Approximate values from a learned model for known or invented materials (not simulated directly).

Task: estimate the ML-r2SCAN result for RhCa2Al in Cmcm.
Answer: maximum plasma frequency 4.37 eV

Q: What does ML-r2SCAN give for Hf3ScBe2Al9Cu3 in P-1, no. 2?
A: The maximum plasma frequency is 3.76 eV.